The following values are all machine-learning estimates of the named functional's results, rather than calculations or measurements. Some random noise has been added.

In this work, the film-substrate work of separation (including relaxation, with the impurity remaining on the surface where it is more stable) for a film of Ag(001) on rutile-type SnO2(110) with F at a coverage of 1/3 ML at the interface (remark: not checked against measurements) at the surrogate r2SCAN level is about 1.25 J/m².
With surrogate r2SCAN, the segregation energy (negative when the best interface site is more stable than a site inside the semiconductor) for an interface between Zr2Si (relaxed from COD 2310931) and Si(111) containing Be substituting for Si (remark: an idealized interface) is -1.4 eV.
For Ag(111) on tetragonal zirconia-type HfO2(101) with 8.9e14 C atoms per square centimetre between them (remark: this method failed a lab check: a work of adhesion's change between two substrates), the relaxed film-substrate work of separation at the surrogate r2SCAN+rVV10 level of theory is about 0.47 J/m².
The surrogate r2SCAN data give the segregation energy (final minus initial energy as the dopant leaves the semiconductor interior for the best interface site) for an interface between NbGe2 and Si(111) containing the W interstitial (remark: an idealized interface) as about -2.9 eV.
Based on surrogate HSE06, the binding energy for the defect formed when the N vacancy captures a single Pt interstitial in bulk hexagonal BN (remark: all defects neutral) is estimated at about 5.80 eV.
Next is the V(110)/Mn5Si3-type Ti5Si3(10-10) interface with 7.9e14 atoms/cm² of H (remark: not checked against measurements), where surrogate r2SCAN puts the relaxed work of separation (cost per unit area of detaching the film, with the impurity on the more favourable face) at about 4.01 J/m2.
Note that the surrogate HSE06 binding energy (drop in energy from two distant neutral defects to one neutral pair) for the first-neighbour pair formed by substitutional As on the Ga site and the Mn interstitial in Ga2O3 (C2/m) is 1.28 eV.
The defect-defect binding energy for a single Re atom replacing Si next to one O atom in place of a host N atom in Si3N4 (remark: all defects neutral), according to surrogate HSE06, is 4.1 eV.
The surrogate r2SCAN result for the interfacial segregation energy (energy at the preferred interface site, taking the semiconductor interior as zero) of P substituting for Si located at the Si(111)/Pd boundary (remark: an idealized interface) is about -0.8 eV.
The surrogate r2SCAN functional places the interfacial segregation energy for a single Sn atom replacing Ge sitting between the Hf2Ni film and the Ge(001) surface (remark: an idealized interface) at -0.2 eV.
For a complex of one Au atom in place of a host W atom and Sn substituting for W at nearest-neighbour separation in monolayer WSe2, the pairing energy (isolated neutral defects minus neutral pair, positive if bound) at the surrogate HSE06 level of theory is 1.1 eV.
Entry for vanadium at an interstitial site at the SiGe(001) face beneath a layer of MnSi (FeSi type) (remark: an idealized interface): surrogate r2SCAN interface segregation energy (referenced to the dopant inside the semiconductor, negative if the best interface site attracts it) = -2.50 eV.
